Predictions of a model fitted to DFT for known or invented materials:

| crystal | symmetry | system | functional | remark | result |
|---|---|---|---|---|---|
| Ba2Al2In2Ga3Si | #215 | - | ML-r2SCAN | - | predicted energy gap 0.00 eV |
| RuCrHfO7 | R-3 | - | ML-r2SCAN+U+rVV10 | - | predicted energy gap 0.53 eV |
| AlSnTaO6 | #4 | - | ML-r2SCAN | - | effective mass of a hole (m*_h) 2.60 m_e |
| ScSbS3 | #62 | carriers: electrons | ML-HSE06 with spin-orbit coupling where it matters, over all directions | - | electron effective mass 0.64 m_e |
| crystalline RhN on top of amorphous Al2O3, with 4.5 interfacial O atoms per nm² | - | - | ML-r2SCAN | a learned potential made the glass | unrelaxed work of separation 2.23 J m-2 |
| Cu2Si3O7 | #11 | - | ML-r2SCAN+U | - | predicted energy gap 2.69 eV |
| CaCo6Ge6 | Immm | - | ML-r2SCAN | - | resistivity ρ at 300 K 36.6 μΩ·cm |
| amorphous silicon zirconium aluminum oxynitride (Si0.61Zr0.23Al0.16O0.94N0.653) | - | - | ML-r2SCAN | a learned potential made the glass | static k value 10.3 |
| hafnium metal (001) surface | #136 | - | ML-r2SCAN | - | specific surface energy 1.91 J m-2 |
| interface of GaAs1−xSbx (x = 0.4375) with CdS1−xSex (x = 0.1875), coherently strained to (001)-oriented InP | - | - | ML-HSE06 with spin–orbit coupling | this method failed a lab check | CBO (second layer relative to the first layer) -0.41 eV |
| CaMg on top of amorphous ZrO2 | - | - | ML-r2SCAN | a learned potential made the glass | unrelaxed work of separation 2.92 J m-2 |
| La3Al2Ni16 | Amm2 | - | ML-r2SCAN | - | rigidity modulus 62 GPa |
| CsLi2Sb | P32 | - | ML-HSE06 | - | predicted energy gap 1.37 eV |
| Ca0.68Lu0.16Mg0.16 metallic glass | - | - | ML-r2SCAN | a learned potential made the glass | mass per unit volume 2.56 g/cm^3 |
| CaY6Te8 | Fm-3m | - | ML-r2SCAN | - | Drude plasma frequency calculated with r2SCAN 3.89 eV |
| BaPdNi2 (01-15) surface | #166 | - | ML-PBEsol | - | specific surface energy 1.00 J m-2 |